Pd2Fe3Sn (space group #198) / ML-r²SCAN / C_abs/V of a small sphere in water (700–1350 nm): 4.7 μm²/μm³
LiPd7 (space group #225) / ML-r²SCAN / C_abs/V of a small sphere in water (700–1350 nm): 2.9 μm²/μm³